Estimates for ideal, clean interfaces

According to surrogate r2SCAN+rVV10, Cmcm VB(010) on P63mc BeO(11-20) (remark: this method failed a lab check: work of separation) has an interface separation energy of 1.2 J/m2. At the surrogate r2SCAN+rVV10 level, Ta2N(11-2-1) (P-31m) on InAs(110) (F-43m) (remark: this method failed a lab check: work of separation) shows an interface separation energy of 2.2 J/m2. At the surrogate r2SCAN+rVV10 level, Im-3m Na(100) on I4/mcm Mo5Si3(100) shows an interface separation energy of 1.5 J/m2. At the surrogate r2SCAN+rVV10 level, CoSn2(100) (I4/mcm) on LaAlO3(0001) (R-3c) (remark: this method failed a lab check: work of separation) shows an interface separation energy of 0.67 J/m2. At the surrogate r2SCAN+rVV10 level, TiW(100) (Fd-3m) [bcc (100)] on HfRu(100) (Pm-3m) shows an interface separation energy of 6.81 J/m2. According to surrogate r2SCAN+rVV10, ScPd3(110) (Pm-3m) on InGaP2(112) (P-4m2) [zincblende (110)] (remark: this method failed a lab check: work of separation) has an interface separation energy of 2.42 J/m2. According to surrogate r2SCAN+rVV10, Pm(0001) (P6_3/mmc) on Ba3P2O8(0001) (R-3m) (remark: this method failed a lab check: work of separation) has an interface separation energy of 0.71 J/m2. According to surrogate r2SCAN+rVV10, MgAu(111) (Pm-3m) on Ca(111) (Fm-3m) has an interface separation energy of 2.16 J/m2. According to surrogate r2SCAN+rVV10, Ba3GeO(010) (Pnma) on MgS(100) (Fm-3m) has an interface separation energy of 0.74 J/m2. According to surrogate r2SCAN+rVV10, MoO2(100) (P4_2/mnm) on Nb6C5(021) (C2/m) has an interface separation energy of 2.26 J/m2. At the surrogate r2SCAN+rVV10 level, Pm-3m CoAl(110) on P63/m Si3N4(10-10) (remark: this method failed a lab check: work of separation) shows an interface separation energy of 2.62 J/m2. At the surrogate r2SCAN+rVV10 level, V2B3(010) (Cmcm) on Fe2B(101) (I4/mcm) shows an interface separation energy of 4.93 J/m2. According to surrogate r2SCAN+rVV10, Nb2C(100) (Pnma) on Pd4Se(100) (P-42_1c) has an interface separation energy of 4.29 J/m2. At the surrogate r2SCAN+rVV10 level, Nb4O5(100) (P4_2/nmc) on SiO2(001) (P4_12_12) (remark: this method failed a lab check: work of separation) shows an interface separation energy of 2.95 J/m2. According to surrogate r2SCAN+rVV10, Fm-3m InTe(100) on Pm-3m ZrIr3(100) has an interface separation energy of 2.59 J/m2. At the surrogate r2SCAN+rVV10 level, PdAs2(111) (Pa-3) on Ti2AlC(0001) (P6_3/mmc) shows an interface separation energy of 4.15 J/m2.